Predictions of a model fitted to DFT for real and hypothetical materials:

FrNiPdF5 (Imma); ML-r2SCAN+U and HSE06; static dielectric constant 6.36